compound & space group & method & ε2 at 633 nm \\
\hline
LaZn₇CuAg₅Ge₂Ru & P2/m, No. 10 & ML-DFT-r2SCAN & 21.7 \\